Output of a DFT surrogate for real and hypothetical materials

With ML-r²SCAN+rVV10, we obtain for TiAl(101) on SrMoO4(001) (scheelite structure) (remark: this method failed a lab check) an angle of contact of 106 degrees. With ML-r²SCAN+rVV10, we obtain for Cu3Au(111)/NaF(110) (rock salt structure) (remark: this method failed a lab check) an angle of contact of 131 degrees. With ML-r²SCAN+rVV10, we obtain for Pt(001)/B-terminated W2B(001) (CuAl2 structure) (remark: this method failed a lab check) an angle of contact of 20 degrees. With ML-r²SCAN+rVV10, we obtain for K(110) on La2O3(0001) (A-type sesquioxide structure) (remark: this method failed a lab check) an angle of contact of 34 degrees. With ML-r²SCAN+rVV10, we obtain for In(101)/Y2SiO5(−111) (X2 oxyorthosilicate structure) (remark: this method failed a lab check) an angle of contact of 71 degrees. Calculations on Au(111)/YTaO4(−111) (M′-fergusonite structure) with ML-r²SCAN+rVV10 (remark: this method failed a lab check) yield an angle of contact of 121 degrees. Calculations on Al3Sc(111)/PbO(001) (litharge structure) with ML-r²SCAN+rVV10 (remark: this method failed a lab check) yield an angle of contact of 130 degrees. Calculations on CuPd(110)/B-terminated ScB2(0001) (aluminium diboride structure) with ML-r²SCAN+rVV10 (remark: this method failed a lab check) yield an angle of contact of 0 degrees. Calculations on Al3Sc(111)/Si-terminated Mo3Si(110) (A15 structure) with ML-r²SCAN+rVV10 (remark: this method failed a lab check) yield an angle of contact of 17 degrees. Calculations on Pd(111)/TaN-terminated TaN(11−21) (ε-TaN structure) with ML-r²SCAN+rVV10 (remark: this method failed a lab check) yield an angle of contact of 20 degrees. With ML-r²SCAN+rVV10, we obtain for Pb(111) on La2SiO5(−101) (X1 oxyorthosilicate structure) (remark: this method failed a lab check) an angle of contact of 88 degrees. Calculations on Sr(001)/Ca-terminated CaSnO3(010) (orthorhombic perovskite structure) with ML-r²SCAN+rVV10 (remark: this method failed a lab check) yield an angle of contact of 1 degrees. Calculations on Ru(0001)/Ti-terminated CaTiO3(010) (orthorhombic perovskite structure) with ML-r²SCAN+rVV10 (remark: this method failed a lab check) yield an angle of contact of 116 degrees. Calculations on Au(111)/Mo-terminated Mo3Si(001) (A15 structure) with ML-r²SCAN+rVV10 (remark: this method failed a lab check) yield an angle of contact of 0 degrees. Calculations on Pb(111)/Hf-terminated SrHfO3(010) (orthorhombic perovskite structure) with ML-r²SCAN+rVV10 (remark: this method failed a lab check) yield an angle of contact of 73 degrees. Calculations on Cd(0001)/TaB(101) (CrB structure) with ML-r²SCAN+rVV10 (remark: this method failed a lab check) yield an angle of contact of 0 degrees. Calculations on Fe(110) on WB(112) (α-MoB structure) with ML-r²SCAN+rVV10 (remark: this method failed a lab check) yield an angle of contact of 52 degrees. Calculations on V(110)/Sr-terminated SrZrO3(101) (orthorhombic perovskite structure) with ML-r²SCAN+rVV10 (remark: this method failed a lab check) yield an angle of contact of 119 degrees. Calculations on Ni(001)/Si-terminated W5Si3(110) (W5Si3 structure) with ML-r²SCAN+rVV10 (remark: this method failed a lab check) yield an angle of contact of 66 degrees. With ML-r²SCAN+rVV10, we obtain for Ga(010)/Li2CO3(001) (zabuyelite structure) (remark: this method failed a lab check) an angle of contact of 147 degrees. Calculations on Na(110) on Li2SiO3(100) (lithium metasilicate structure) with ML-r²SCAN+rVV10 (remark: this method failed a lab check) yield an angle of contact of 81 degrees. Calculations on Al(111)/YSi(010) (CrB structure) with ML-r²SCAN+rVV10 (remark: this method failed a lab check) yield an angle of contact of 30 degrees. With ML-r²SCAN+rVV10, we obtain for Zn(0001)/ScPO4(100) (zircon structure) (remark: this method failed a lab check) an angle of contact of 107 degrees. With ML-r²SCAN+rVV10, we obtain for TiN(001)/CoO-terminated PtCoO2(01−11) (delafossite structure) (remark: this method failed a lab check) an angle of contact of 68 degrees.